Machine-learning estimates for possibly hypothetical materials (not simulated directly).

[ML-r²SCAN+rVV10] Cr2AlC (10-10) on a SrRuO3 (010) substrate (remark: this method failed a lab check): interfacial work of separation = 2.78 J/m²
[ML-r²SCAN+rVV10] amorphous W71Ge19Zr10 oxide (remark: a learned potential made the glass): mass density ρ_m = 5.09 g/cm^3